Estimated by a model fitted to DFT

Fm-3m TiN(100) on I4/mmm TiGa3(001) by surrogate r²SCAN+rVV10 => work of separation 1.78 J/m²
Ca(001) on Pd2Si(10−11) (Fe2P structure) by surrogate r²SCAN+rVV10 (remark: this method has passed no lab check, and failed one on pairs that react) => work of separation 2.61 J/m²
ThN(100)/Ca2Nb2O7(110) by surrogate r²SCAN+rVV10 (remark: this method failed a lab check: work of separation) => work of separation 1.77 J/m²
IrGe4(0001)/Cs2SnCl6(111) by surrogate r²SCAN+rVV10 (remark: this method failed a lab check: work of separation) => work of separation 0.25 J/m²
TaO2(110)/Co2AlSi2(0001) by surrogate r²SCAN+rVV10 => work of separation 1.6 J/m²
LuRh2(111)/ZrRu(110) by surrogate r²SCAN+rVV10 => work of separation 4.33 J/m²
Nb2Se(001)/Ag(111) by surrogate r²SCAN+rVV10 => work of separation 1.26 J/m²
Hf2Te(100)/In(101) by surrogate r²SCAN+rVV10 => work of separation 1.45 J/m²
Cu3Au(111)/Al-ended V2AlC(0001) interface by surrogate r²SCAN+rVV10 (remark: this method has passed no lab check, and failed one on pairs that react) => work of separation 3.18 J/m²
P-31m Ta2N(0001) on Cmc21 Al4CO4(110) by surrogate r²SCAN+rVV10 (remark: this method failed a lab check: work of separation) => work of separation 1.93 J/m²
hexagonal C(0001)/Mo2N(001) by surrogate r²SCAN+rVV10 => work of separation 0.78 J/m²
Al(001) on ZrO2(001) (baddeleyite structure) by surrogate r²SCAN+rVV10 (remark: this method failed a lab check: a work of adhesion's change between two substrates) => work of separation 1.31 J/m²
α-W(110)/YZn(111) by surrogate r²SCAN+rVV10 => work of separation 3.4 J/m²
MgB2(10-10)/LaPd3(111) by surrogate r²SCAN+rVV10 => work of separation 3.25 J/m²
P42/mnm RuO2(110) on Cmcm Nb2B3(010) by surrogate r²SCAN+rVV10 => work of separation 4.81 J/m²
Be(0001)/LaPO4(001) interface by surrogate r²SCAN+rVV10 (remark: this method failed a lab check: a work of adhesion's change between two substrates) => work of separation 0.66 J/m²
YSi(010)/RbCaF3(110) by surrogate r²SCAN+rVV10 (remark: this method failed a lab check: work of separation) => work of separation 0.78 J/m²
SiC(110) [F-43m]/YAlO3(001) by surrogate r²SCAN+rVV10 => work of separation 3.56 J/m²
TaP(101)/Ti2GaN(10-10) by surrogate r²SCAN+rVV10 => work of separation 2 J/m²
Au(111) on RuB2(210) (ruthenium diboride structure) by surrogate r²SCAN+rVV10 (remark: this method has passed no lab check, and failed one on pairs that react) => work of separation 2.74 J/m²
PdGa(100)/HfH2(112) by surrogate r²SCAN+rVV10 => work of separation 2.72 J/m²
Y2BiO2(001)/Nb2GaC(0001) by surrogate r²SCAN+rVV10 => work of separation 3.11 J/m²
AgBr(100)/Ge(110) by surrogate r²SCAN+rVV10 => work of separation 0.89 J/m²
Mg(10-10)/CoSn2(101) by surrogate r²SCAN+rVV10 => work of separation 1.4 J/m²
ScB12(110)/cubic ZnS(110) by surrogate r²SCAN+rVV10 (remark: this method failed a lab check: work of separation) => work of separation 1.78 J/m²
La(111)/WSi2(110) interface by surrogate r²SCAN+rVV10 (remark: this method has passed no lab check, and failed one on pairs that react) => work of separation 2.85 J/m²
Na(110)/Si2N2O(110) interface by surrogate r²SCAN+rVV10 (remark: this method failed its lab check) => work of separation 1.54 J/m²
Zr5Al3C(10-10)/LiPd(0001) by surrogate r²SCAN+rVV10 => work of separation 3.57 J/m²
Co2MnSi(111)/SnS(100) by surrogate r²SCAN+rVV10 (remark: this method failed a lab check: work of separation) => work of separation 2.02 J/m²
I4/m Hf5Te4(100) on Pm-3n Nb3Te(110) by surrogate r²SCAN+rVV10 => work of separation 2.6 J/m²
P4/nmm TaMoN(001) on Fd-3m Si(110) by surrogate r²SCAN+rVV10 (remark: this method failed a lab check: work of separation) => work of separation 1.6 J/m²
Pt(110)/WC(10-10) by surrogate r²SCAN+rVV10 => work of separation 4.83 J/m²